Estimates, from a fitted model

For each compound: ML-estimated temperature of fusion [kelvin]; ML-estimated bulk modulus [GPa]; ML-estimated shear modulus [gigapascals]
Al$_2$Ce$_3$ is 1200 44 24
Cs$_6$O$_9$Ru$_4$ (P$\bar{1}$, No. 2) is 1200 35 15
Ca2TiO4 is 2100 140 80
ErOs$_2$ is 2700 230 80
InCl$_3$ (indium(III) chloride) is 680 13 7.8
Bi$_{0.77}$Sb$_{0.23}$ is 600 35 14
Hf$_2$Mg is 1700 80 45
AlYb is 1300 52 32
Ag2BeSe4Si is 1100 62 20
Br$_6$LaTl$_3$ is 750 20 8
In$_{0.8}$Ga$_{0.2}$N is 1700 140 65
Y$_{0.72}$La$_{0.28}$ is 1400 36 20
Na$_2$PbF$_6$ (sodium hexafluoroplumbate) is 810 30 15
HfIn4Fe4O14 is 1700 200 76
AlGa is 490 67 29
Pd$_5$Sb$_3$ (P6$_3$/mcm, No. 193) is 1200 120 25
Ni$_7$Ru$_3$ is 1600 230 100
PRh is 1500 190 90
Cu$_{1.068}$Ni$_{0.712}$Se is 1100 90 28
CsZnBr3 is 680 12 6.0
KCaF3 is 1400 50 28
Ge$_4$Ni$_2$Sb$_5$ is 750 80 36
GaI is 590 20 11
Cu$_{11}$Gd$_3$ is 1200 100 35